Estimated by a model fitted to DFT

{"compound": "monoclinic HfO2", "space_group": "P21/c", "system": "P on Hf's site next to P on O's site", "method": "surrogate HSE06", "binding energy (positive if they attract) (P_Hf(+1) + P_O(+5) → P_Hf–P_O(+6)) [eV]": 1.24}